* BaMgMnTe3 (space group Cmcm): ML-r2SCAN+rVV10 lattice vibrational free energy at 600 K -224 meV/atom
* Cu3NbTe2O2 (space group Cmm2): ML-r2SCAN+rVV10 lattice vibrational free energy at 600 K -143 meV/atom
* CrRa2MoO6 (space group R3): ML-r2SCAN+U lattice vibrational free energy at 600 K -77 meV/atom
* CrIn3S6 (space group P-1): ML-DFT (r2SCAN) lattice vibrational free energy at 600 K -136 meV/atom
* LiLaV3CO11 (space group P2): ML-DFT (r2SCAN) lattice vibrational free energy at 600 K -27 meV/atom
* AgIrWO6 (space group P-31c): ML-DFT (r2SCAN) lattice vibrational free energy at 600 K -68 meV/atom
* Cs2SO3 (space group P-3m1): ML-DFT (r2SCAN) lattice vibrational free energy at 600 K -147 meV/atom
* AgC5O3NH4S (space group C2): ML-DFT (r2SCAN) lattice vibrational free energy at 600 K 85 meV/atom
* TiAlCo4C2N (space group R-3m): ML-DFT (r2SCAN) lattice vibrational free energy at 600 K -44 meV/atom
* Cs6CuSnGeO8 (space group C2/c): ML-DFT (r2SCAN) lattice vibrational free energy at 600 K -151 meV/atom
* PbTe2Ta2O9 (space group Cmc2_1): ML-DFT (r2SCAN) lattice vibrational free energy at 600 K -77 meV/atom
* MgPtTeO6 (space group P42nm): ML-DFT (r2SCAN) lattice vibrational free energy at 600 K -15 meV/atom
* CsOCN (space group Pnma): ML-r2SCAN+rVV10 lattice vibrational free energy at 600 K -90 meV/atom
* Y3MnAlTe7 (space group P6_3): ML-DFT (r2SCAN) lattice vibrational free energy at 600 K -213 meV/atom
* RaCa4Se5 (space group C2/m): ML-r2SCAN+rVV10 lattice vibrational free energy at 600 K -186 meV/atom
* MgPtSeP6 (space group P-31c): ML-r2SCAN+U lattice vibrational free energy at 600 K -91 meV/atom
* CH4LaNaO7P2 (space group P2_1/c): ML-DFT (r2SCAN) lattice vibrational free energy at 600 K 53 meV/atom
* ZnSnS2 (space group I-42d): ML-r2SCAN+rVV10 lattice vibrational free energy at 600 K -166 meV/atom
* NaTbAg4Br4Cl4 (space group P21/c): ML-r2SCAN+rVV10 lattice vibrational free energy at 600 K -240 meV/atom
* ZnAs (space group Pbca): ML-DFT (r2SCAN) lattice vibrational free energy at 600 K -176 meV/atom
* NbRu3 (space group P6_3/mmc): ML-DFT (r2SCAN) lattice vibrational free energy at 600 K -150 meV/atom
* Pd16W6Au (space group Immm): ML-DFT (r2SCAN) lattice vibrational free energy at 600 K -170 meV/atom
* RbTl3Co8F20 (space group Pm): ML-DFT (r2SCAN) lattice vibrational free energy at 600 K -128 meV/atom
* Mg4B6O12Se (space group I-43m): ML-DFT (r2SCAN) lattice vibrational free energy at 600 K 39 meV/atom
* NiCr2O4 (space group Cmcm): ML-r2SCAN+U lattice vibrational free energy at 600 K -18 meV/atom
* InAgSe2 (space group P212121): ML-DFT (r2SCAN) lattice vibrational free energy at 600 K -230 meV/atom
* SrTi(AsO4)2 (space group C2/c): ML-DFT (r2SCAN) lattice vibrational free energy at 600 K -41 meV/atom
* CaZn2PN (space group Cmcm): ML-DFT (r2SCAN) lattice vibrational free energy at 600 K -107 meV/atom
* ZnAl4B2O10 (space group P2_1/c): ML-r2SCAN+U lattice vibrational free energy at 600 K 31 meV/atom
* SrMgInSn2 (space group I-4m2): ML-DFT (r2SCAN) lattice vibrational free energy at 600 K -232 meV/atom
* SrAl2Se2S2 (space group Cccm): ML-r2SCAN+rVV10 lattice vibrational free energy at 600 K -131 meV/atom
* Ru2SO7 (space group Pmn2_1): ML-r2SCAN+rVV10 lattice vibrational free energy at 600 K -8 meV/atom